{"formula": "Si₀.₅₂Hf₀.₃₆Pb₀.₁₂O₀.₉₂N₀.₆₄ glass", "xc": "ML-r2SCAN+rVV10", "remark": "a learned potential made the glass", "Young's modulus [GPa]": 122}